Surrogate-model predictions for materials that may not exist (not first-principles results).

| Crystal | Functional | Remark | Estimated optical band gap Eg from the Tauc plot [eV] |
|---|---|---|---|
| Si18.7Ti10Zr4.7O66.7 glass | ML-r2SCAN with HSE06's shift | a learned potential made the glass; this method failed a lab check | 4.6 |
| Ti19.8Ge9.5Mg6O64.7 glass | ML-r2SCAN with HSE06's shift | a learned potential made the glass; this method failed a lab check | 4.3 |
| Al23.6Si12.4B1.5O62.5 glass | ML-r2SCAN with HSE06's shift | a learned potential made the glass; this method failed a lab check | 6.1 |
| amorphous Co57K31Si12 oxide | ML-r2SCAN with HSE06's shift | a learned potential made the glass; this method failed a lab check | 3.8 |
| GaSnTe glass (atomic ratio Ga:Sn:Te = 39:12:49) | ML-r2SCAN with HSE06's shift | a learned potential made the glass; this method failed a lab check | 0.8 |
| Si15.1Al15.1Hf5.7O64.2 glass | ML-r2SCAN with HSE06's shift | a learned potential made the glass; this method failed a lab check | 6.2 |
| amorphous Ta87Hf13 oxide | ML-r2SCAN with HSE06's shift | a learned potential made the glass; this method failed a lab check | 4.7 |
| GeSbSe glass (atomic ratio Ge:Sb:Se = 34:18:48) | ML-r2SCAN with HSE06's shift | a learned potential made the glass; this method failed a lab check | 0.8 |
| AgInSiTe glass (atomic ratio Ag:In:Si:Te = 58:21:8:13) | ML-r2SCAN with HSE06's shift | a learned potential made the glass; this method failed a lab check | 1.3 |
| Sn18.7Zn11.9Ge6.7O62.7 glass | ML-r2SCAN with HSE06's shift | a learned potential made the glass; this method failed a lab check | 2.4 |
| GeSiSe glass (atomic ratio Ge:Si:Se = 29:39:32) | ML-r2SCAN with HSE06's shift | a learned potential made the glass; this method failed a lab check | 1.1 |
| Si–Al–Mg–La–O–N glass (23.7 at.% Si, 6.7 at.% Al, 4.1 at.% Mg, 2.6 at.% La, 58.6 at.% O and 4.4 at.% N) | ML-r2SCAN with HSE06's shift | a learned potential made the glass; this method failed a lab check | 6.3 |